## Ge9Fe3Al8Si12O48 in P1
ML-r²SCAN+U shifted to the HSE06 gap results
V_d: 40.4

## Cs3La3Ti3Te2O16 in P4/nmm
ML-r²SCAN shifted to the HSE06 gap results
V_d: 24.9

## RbSrBr2Cl in Cmcm
ML-r²SCAN+rVV10 shifted to the HSE06 gap results
V_d: 39.3

## KPdYH6 in P312
ML-r²SCAN shifted to the HSE06 gap results
V_d: 7.4

## P8H2Br4S2 in C2/c
ML-r²SCAN+rVV10 shifted to the HSE06 gap results
V_d: 11.5

## Sn2Te3O7 in P-1
ML-r²SCAN shifted to the HSE06 gap results
V_d: 13.2

## Cu3SiO5 in I-42m
ML-r²SCAN shifted to the HSE06 gap results
V_d: 11.3

## Ba4PtSn5O15 in P4/mmm
ML-r²SCAN shifted to the HSE06 gap results
V_d: 21.7

## MgCrSi(PO4)2F2 in P1
ML-r²SCAN+U shifted to the HSE06 gap results
V_d: 76

## Ba3TlAu6S5 in P31m
ML-r²SCAN+rVV10 shifted to the HSE06 gap results
V_d: 8.8

## KYW2O8 in Imm2
ML-r²SCAN shifted to the HSE06 gap results
V_d: 31.0

## C5H4BrClAuN in P21/c
ML-r²SCAN+rVV10 shifted to the HSE06 gap results
V_d: 20.7

## Mg5Bi4Sb6O20 in Pbca
ML-r²SCAN shifted to the HSE06 gap results
V_d: 16.6

## Rb2K3ClO6 in C2/m
ML-r²SCAN shifted to the HSE06 gap results
V_d: 36.9

## NaSrLaF6 in P3
ML-r²SCAN shifted to the HSE06 gap results
V_d: 101

## ordered Li0.2Na0.8Br in C2/m
ML-r²SCAN+rVV10 shifted to the HSE06 gap results
V_d: 37.6

## Sr4TiO6 in R-3c
ML-r²SCAN shifted to the HSE06 gap + SOC results
V_d: 27.2

## Rb9Sc4Bi2I18Cl9 in P-3m1
ML-r²SCAN shifted to the HSE06 gap + SOC results
V_d: 8.4

## CoPdF4 in P-1
ML-r²SCAN+U shifted to the HSE06 gap results
V_d: 11.3

## S9H19B10N in P-1
ML-r²SCAN+rVV10 shifted to the HSE06 gap results
V_d: 27.0

## Na3PS4 in Pnma
ML-r²SCAN+rVV10 shifted to the HSE06 gap results
V_d: 22.1

## PtCr2O8 in P-3
ML-r²SCAN+rVV10 shifted to the HSE06 gap results
V_d: 6.7

## ordered NaLiPS3 in C2/m
ML-r²SCAN shifted to the HSE06 gap results
V_d: 20.7

## aragonite-type LaBO3
ML-r²SCAN+U shifted to the HSE06 gap results
V_d: 57.0

## SrCo2O4 in Pnma
ML-r²SCAN shifted to the HSE06 gap results
V_d: 15.5

## LiSrTiCl6 in Cc
ML-r²SCAN+U shifted to the HSE06 gap results
V_d: 28.9

## ScAsS4 in P2_1/c
ML-r²SCAN+rVV10 shifted to the HSE06 gap results
V_d: 10.5

## RaFe(CO3)F2 in P6_3/m
ML-r²SCAN+U shifted to the HSE06 gap results
V_d: 56.8

## C16H24Br2N4O2S2 in P-1
ML-r²SCAN+rVV10 shifted to the HSE06 gap results
V_d: 21.7

## Tl3WO3F3 in R3
ML-r²SCAN shifted to the HSE06 gap results
V_d: 22.1

## K2LiNpBr6 in R3
ML-r²SCAN+rVV10 shifted to the HSE06 gap results
V_d: 36.6

## Au2CeMoF8 in P-1
ML-r²SCAN+U shifted to the HSE06 gap results
V_d: 9.5